Estimates, from a fitted model

For each compound: ML-estimated bulk modulus B [GPa]; ML-estimated Debye characteristic temperature [K]; ML-estimated formation enthalpy [eV/atom]; ML-estimated mean atomic volume [Å³]; ML-estimated shear modulus [GPa]
HgS0.2Se0.8 [F-43m]: 56 148 -0.22 27.4 15.0
Pt₀.₃Cu₀.₇O: 119 298 -0.73 11.07 38.5
Ni₀.₇₃Rh₀.₂₇: 202 430 -0.01 11.79 84
Ni₂Na₄Sb₂C₄O₁₅: 61 393 -1.67 12.09 28.7
Co₃Mo₃C₀.₇₃N₀.₂₇: 327 490 -0.12 11.86 124
HgS₀.₄O₀.₆: 38.1 136 -0.46 19.25 15.1
strontium thiogallate: 40.9 290 -1.39 23.6 24.3
Zr2.86N3.82O0.18 [I-43d]: 215 577 -1.82 11.02 124